Task: estimate the ML-HSE06 hybrid DFT result for amorphous As57Te25Se18 (remark: a learned potential made the glass).
Answer: estimated electronic band gap ignoring tail states 1.60 eV

Task: estimate the ML-r²SCAN with HSE06 band edges result for a Li-for-Zn substitution in MgZn3O4 (Cm, #8) (remark: further charges may be stable).
Answer: E(0/−) - E_VBM 0.72 eV

Q: What does ML-r²SCAN+rVV10 give for Cs2RbK3H6 (C2/m, #12)?
A: The effective mass of electrons is 0.53 m_0.

Q: What does ML-r²SCAN+rVV10 give for PbTiMoO7 (P21/c, #14)?
A: The estimated electronic band gap is 1.77 eV.